Task: estimate the ML-r²SCAN result for a film of crystalline Nb₃WC₄ on a-HfO₂ (remark: a learned potential made the glass; this method failed a lab check).
Answer: effective work function 4.14 eV

Q: What does ML-r²SCAN give for a film of Sr₃Mg on a-ZrO₂ (remark: a learned potential made the glass; this method failed a lab check)?
A: The effective work function is 3.53 eV.

Task: estimate the ML-r²SCAN result for a film of GaIn on a-Al₂O₃, with 4.5 interfacial O atoms per nm² (remark: a learned potential made the glass; this method failed a lab check).
Answer: effective work function 4.70 eV

Q: What does ML-r²SCAN give for a film of crystalline V₃HfN₄ on a-ZrO₂, with 4.5 interfacial O atoms per nm² (remark: a learned potential made the glass; this method failed a lab check)?
A: The effective work function is 4.82 eV.

Task: estimate the ML-r²SCAN result for a film of crystalline Ti₃AlN₄ on a-ZrO₂ (remark: a learned potential made the glass; this method failed a lab check).
Answer: effective work function 3.61 eV

Q: What does ML-r²SCAN give for a film of La₃V on a-ZrO₂ (remark: a learned potential made the glass; this method failed a lab check)?
A: The effective work function is 3.58 eV.

Q: What does ML-r²SCAN give for a film of Lu₃Ni on a-ZrO₂ (remark: a learned potential made the glass; this method failed a lab check)?
A: The effective work function is 3.57 eV.

Task: estimate the ML-r²SCAN result for a film of NbTi on a-HfO₂, with 2 interfacial O atoms per nm² (remark: a learned potential made the glass; this method failed a lab check).
Answer: effective work function 3.69 eV